# Output of a DFT surrogate for known or invented materials

| Formula | Symmetry | Method | Constringence |
|---|---|---|---|
| Fr6BaF8 | R-3 | ML-r²SCAN+rVV10 shifted to the HSE06 gap | 69 |
| hydrogen fluoride | Cmc21 | ML-r²SCAN+rVV10 shifted to the HSE06 gap | 127 |
| Ba4PbCl10 | R-3m | ML-r²SCAN+rVV10 shifted to the HSE06 gap | 35.7 |
| Ho2Mg3UAl6O18 | P-1 | ML-r²SCAN shifted to the HSE06 gap | 37.5 |